CaCr₄Ge₁₂ (Im3̄) exhibits an ML-estimated Debye temperature θ_D of 370 K. Ba₂La(CuO₂)₄ exhibits an ML-estimated bulk modulus of 100 GPa. AlF18InIr3 exhibits an ML-estimated formation enthalpy of -2.27 eV/at.. Rb₃NiF₆ exhibits an ML-estimated bulk modulus of 31 GPa.